Machine-learning estimates, not calculations

Crystal	Functional	Remark	Work of separation [J/m2]
P6/mmm ScB2(11-20) on R-3m NaLuS2(10-14)	ML-predicted r²SCAN+rVV10	this method failed a lab check: work of separation	1.17
hafnium(10-10) grown on Ti3B4(001)	ML-predicted r²SCAN+rVV10	-	3.53